crystal & space group & system & method & result \\
\hline
La$_4$CoPd & C2/c & - & ML-DFT-r2SCAN & interband ε2 (0.75 eV) 55 \\
InS$_3$ & P$\bar{4}$2$_1$m & absolute temperature 300 K & ML-r2SCAN+rVV10 & tunnelling percent of conductivity 4.3 \\
BaSrAuBi & F$\bar{4}$3m & - & ML-r2SCAN shifted to the HSE06 gap with spin–orbit coupling & estimated onset above band gap 0.181 eV \\
Pd$_2$Pt$_3$Zn$_2$ & C2/m & - & ML-DFT-r2SCAN & volume 14.7 Å³/atom \\
Bi$_2$PoO$_4$S & C2 & - & ML-DFT-r2SCAN & distance to the next valence band 0.370 eV \\
Tl$_3$Fe$_9$O$_2$Se$_{13}$ & P$\bar{6}$ & - & ML-DFT-r2SCAN & largest longitudinal g 69 mV m/N \\
Mo$_3$OF$_5$ & Pmn2$_1$ & - & ML-r2SCAN+U & Poisson ratio 0.340 \\
NiPdTiSe$_4$ & Cm & - & ML-DFT-r2SCAN & elastic constant (C11) 90 GPa \\
C28H40Tl2N8Ni & P-1 & - & ML-r2SCAN+rVV10 shifted to the HSE06 gap & refractive index at long wavelengths 1.73 \\
Cr(110) on WSi2(001) (molybdenum disilicide structure) & - & - & ML-r2SCAN+rVV10 & spacing 1.94 Å \\
Rb$_3$BiO$_3$ & P2$_1$/c & - & ML-r2SCAN with spin–orbit coupling & valence spin splitting coefficient α 0.0000 eV Å \\
Sr$_2$Ga$_2$Cu$_2$S$_9$Br$_2$ & P2$_1$ & - & ML-DFT-HSE06 & estimated least direct gap 2.66 eV \\
BiMn(BO$_3$)$_2$ & P$\bar{1}$ & absolute temperature 300 K & ML-r2SCAN+U & frequency below which heat is carried (50%) 63.3 cm-1 \\
Ba$_8$NiCu$_2$ & C2/m & - & ML-r2SCAN+rVV10 & highest plasma frequency 1.76 eV \\
Li4La4Ge8S3O21 & C2/c & at 300 K & ML-r2SCAN+U & frequency below which heat is carried (50%) 38.2 cm-1 \\
La$_2$Ti$_4$O$_{11}$ & C2/m & - & ML-r2SCAN shifted to the HSE06 gap & estimated onset above band gap 0.159 eV \\